Machine-learning estimates for known or invented materials

We ran ML-DFT-r2SCAN on Ca2Pt3Al9 (Cmcm) and found that its Young's modulus is 205 GPa. We ran ML-DFT-r2SCAN on Ca4Au3 (R-3) and found that its Young's modulus is 40.2 GPa. We ran ML-DFT-r2SCAN on ordered Sr2Hf0.5Ti0.5O4 (P4/mbm) and found that its Young's modulus is 191 GPa. We ran ML-r2SCAN+rVV10 on AlVO4 (I41/amd) and found that its Young's modulus is 203 GPa. When Cu6Zn2Al (P-3m1) is calculated with ML-DFT-PBEsol, the Young's modulus is 107 GPa. When HgCd2F6 (P3112) is calculated with ML-r2SCAN+rVV10, the Young's modulus is 62 GPa. When Mg6MnGeO8 (Fm-3m) is calculated with ML-r2SCAN+U, the Young's modulus is 243 GPa. When La3Cr2Cl2 (C2/m) is calculated with ML-r2SCAN+rVV10, the Young's modulus is 59 GPa. When Sc5SnS4 (C2/m) is calculated with ML-DFT-r2SCAN, the Young's modulus is 135 GPa. We ran ML-r2SCAN+rVV10 on MnSbTe2 (Pmn21) and found that its Young's modulus is 46.6 GPa. We ran ML-r2SCAN+rVV10 on SrBiO(PO4) (Pmc21) and found that its Young's modulus is 93 GPa. We ran ML-r2SCAN+rVV10 on CsMgBrCl2 (P4/mmm) and found that its Young's modulus is 48.6 GPa. When AcPt3 (Pnma) is calculated with ML-r2SCAN+rVV10, the Young's modulus is 116 GPa. When Dy2V6O13 (C2/m) is calculated with ML-DFT-r2SCAN, the Young's modulus is 201 GPa. We ran ML-DFT-r2SCAN on Sr2Pt4GeSi3 (P-4m2) and found that its Young's modulus is 112 GPa. When Cu2Ru3O8 (C2/m) is calculated with ML-DFT-r2SCAN, the Young's modulus is 157 GPa. When MoMn2GaN (P4/mmm) is calculated with ML-DFT-r2SCAN, the Young's modulus is 221 GPa. We ran ML-DFT-r2SCAN on YCu3Au2 (Cmmm) and found that its Young's modulus is 125 GPa. We ran ML-r2SCAN+rVV10 on PdS2 (C2/c) and found that its Young's modulus is 90 GPa. When YPt4Zn (I4/mmm) is calculated with ML-DFT-r2SCAN, the Young's modulus is 163 GPa. We ran ML-DFT-r2SCAN on LiCr (Pm-3m) and found that its Young's modulus is 73 GPa. We ran ML-DFT-r2SCAN on V12RuSi3 (Pmmm) and found that its Young's modulus is 261 GPa. We ran ML-DFT-r2SCAN on Ba3RhRu4O15 (P4/mbm) and found that its Young's modulus is 182 GPa. We ran ML-DFT-r2SCAN on La6TiPb2N9 (Immm) and found that its Young's modulus is 163 GPa.